Machine-learning estimates, not calculations

## fcc Cu (111)/cubic Rb2O (100) interface
ML-estimated r²SCAN+rVV10 results
remark: this method failed a lab check: work of separation
ideal work of separation: 0.58 J m-2

## Rh (001)/Sn-terminated CaSnO3 (010)
ML-estimated r²SCAN+rVV10 results
remark: this method failed a lab check: a work of adhesion's change between two substrates
ideal work of separation: 2.44 J m-2